compound; space group; case; functional; remark; result
Y₃Ca₉Zn₂; Immm, #71; -; ML-r2SCAN; -; average interband contribution to Im(ε) in the 800–2500 nm range 34.9
Rb2CN2; Pmc21; -; ML-r2SCAN, of the electrons alone, at long wavelengths; -; optical index n 1.630
LaP₅; P2₁/m, #11; -; ML-r2SCAN; -; longitudinal wave speed c_L 5.02 km s⁻¹
ZnMnAl4S8; C2; at 300 K; ML-r2SCAN; -; c-axis phonon thermal conductivity k_ph 11.3 W/m·K
NaLi2Si3B3O12; I-4; at 300 K; ML-r2SCAN; -; frequency at which the normalised accumulated lattice thermal conductivity reaches 90% 281 cm-1
YRh2Mg5; Immm; -; ML-r2SCAN; -; reflectivity at 650 nm 69.3 %
Cs₃Rb₃P₁₄; P1̄, #2; O_P, in the growth limit that most favours this defect; ML-r2SCAN with HSE06 band edges; further charges may be stable; formation energy at the VBM for charge state +1 0.48 eV
Sr₃HoPd₄; P4/mmm, #123; neutral Va_Sr; ML-r2SCAN; 4f moments left out; change in net spin moment caused by a single vacancy 0.001 μ_B